# Properties predicted by machine learning for materials that may not exist

[ML-r2SCAN+rVV10] P42/nmc HfO2(001) on R-3m RbDyO2(10-14) (remark: this method failed a lab check): ideal work of separation (W_sep) = 1.12 J m-2
[ML-r2SCAN+rVV10] C49 ZrSi2(021) on a rhombohedral NaScO2(10-14) substrate, lattice match 2 (remark: this method failed a lab check): ideal work of separation (W_sep) = 0.80 J m-2